Calculated results with some random noise added

O substituting for N paired with P on the N site in wurtzite GaN [P63mc] was studied in approximate HSE06, where its Fermi-level-dependent binding energy at mid-gap equals -0.03 eV.
An extra H atom between lattice sites directly beside Sr substituting for Hf in monoclinic HfO2 was studied in approximate HSE06, where its pair binding energy for a Fermi level at the conduction band's bottom equals 0.32 eV.